Surrogate-model predictions

surrogate DFT-r2SCAN gives Fᵢ migration in bixbyite Sc₂O₃ (q=+1) a migration barrier of 2.21 eV.
estimated DFT-r2SCAN gives Mnᵢ migration in zinc blende ZnSe (q=+1) a migration barrier of 0.46 eV.
estimated DFT-r2SCAN predicts that migration of the Mn_N–V_N pair in rock salt ZrN has a migration barrier of 3.89 eV.
estimated DFT-r2SCAN predicts that migration of the Sc_Ga–V_Ga pair in zinc blende GaSb (q=+3) has a migration barrier of 1.67 eV.
estimated DFT-r2SCAN predicts that Cᵢ migration in bixbyite In₂O₃ (q=+4) has a migration barrier of 1.76 eV.
surrogate DFT-HSE06 predicts that C migration by the interstitial mechanism in ZnTe (F-43m) (zinc-blende, charge 0) has a migration barrier of 0.8 eV.
ML-DFT-HSE06 gives Nbᵢ migration in hexagonal BN (q=+1) a migration barrier of 0.44 eV.
ML-DFT-HSE06 gives P migration by the vacancy mechanism in Al2O3 (R-3c) (corundum, on O's site, paired with a vacancy of O, charge -1) a migration barrier of 4.96 eV.
surrogate DFT-r2SCAN predicts that Nᵢ migration in monoclinic ZrO₂ (q=-1) has a migration barrier of 2.01 eV.
ML-DFT-r2SCAN gives Pdᵢ migration in hexagonal La₂O₃ (q=0) a migration barrier of 0.74 eV.
surrogate DFT-HSE06 gives Coᵢ migration in α-quartz GeO₂ (q=+3) a migration barrier of 0.47 eV.
ML-estimated DFT-r2SCAN predicts that migration of the Te_O–V_O pair in rhombohedral LiTaO₃ (q=+2) has a migration barrier of 2.68 eV.
ML-predicted DFT-HSE06 gives Siᵢ migration in rutile TiO₂ (q=+2) a migration barrier of 1.11 eV.
surrogate DFT-r2SCAN predicts that Cuᵢ migration in bulk 2H-WSe₂ (q=0) has a migration barrier of 0.83 eV.
ML-DFT-r2SCAN predicts that migration of the Ni_B–V_B pair in zinc blende BAs (q=+2) has a migration barrier of 3.77 eV.
estimated DFT-HSE06 gives migration of the C_Ge–V_Ge pair in diamond-cubic Ge (q=+1) a migration barrier of 2.24 eV.
surrogate DFT-r2SCAN predicts that Tiᵢ migration in rock salt MgO (q=0) has a migration barrier of 0.64 eV.
ML-estimated DFT-HSE06 gives Gaᵢ migration in diamond-cubic C (q=0) a migration barrier of 3.49 eV.
estimated DFT-r2SCAN predicts that Se migration by the vacancy mechanism in AlN (P63mc) (wurtzite, on N's site, paired with a vacancy of N, charge 0) has a migration barrier of 5.28 eV.
ML-DFT-r2SCAN predicts that migration of the Hf_Y–V_Y pair in bixbyite Y₂O₃ (q=-2) has a migration barrier of 3.19 eV.
estimated DFT-r2SCAN gives Ru migration by the interstitial mechanism in MoS2 (P63/mmc) (bulk 2H, charge +3) a migration barrier of 1.43 eV.
estimated DFT-r2SCAN gives migration of the Pt_Ti–V_Ti pair in rock salt TiC a migration barrier of 5.1 eV.
estimated DFT-HSE06 gives migration of the Nb_In–V_In pair in zinc blende InP (q=-1) a migration barrier of 1.82 eV.
ML-DFT-r2SCAN predicts that Inᵢ migration in wurtzite ZnO (q=+3) has a migration barrier of 1.16 eV.
estimated DFT-r2SCAN predicts that Zr migration by the interstitial mechanism in Cu2O (Pn-3m) (cuprite, charge 0) has a migration barrier of 0.95 eV.
ML-estimated DFT-r2SCAN predicts that Taᵢ migration in rhombohedral LaAlO₃ (q=+1) has a migration barrier of 1.52 eV.
ML-DFT-r2SCAN predicts that Nᵢ migration in polar orthorhombic HfO₂ (q=-3) has a migration barrier of 1.3 eV.
ML-DFT-HSE06 gives As migration by the interstitial mechanism in GaP (F-43m) (zinc-blende, charge -1) a migration barrier of 0.89 eV.
ML-predicted DFT-HSE06 predicts that P migration by the vacancy mechanism in BeO (P63mc) (wurtzite, on O's site, paired with a vacancy of O, charge +1) has a migration barrier of 3 eV.
surrogate DFT-HSE06 gives migration of the Cl_C–V_C pair in 3C-SiC (q=+3) a migration barrier of 5.08 eV.
ML-estimated DFT-r2SCAN gives Taᵢ migration in diamond-cubic Si (q=+2) a migration barrier of 2.33 eV.
estimated DFT-HSE06 predicts that Fe migration by the interstitial mechanism in SiGe (F-43m) (ordered zinc-blende, charge +2) has a migration barrier of 0.78 eV.